Output of a DFT surrogate for real and hypothetical materials (not calculations)

Calculations on Rb2KGaF6 [Fm-3m] with ML-DFT (r2SCAN) yield a mh* of 10 m0.
Calculations on the (100) surface of Sc3Zr2Zn3 [Immm] with ML-DFT (r2SCAN) yield a γ_surf of 1.6 J m⁻².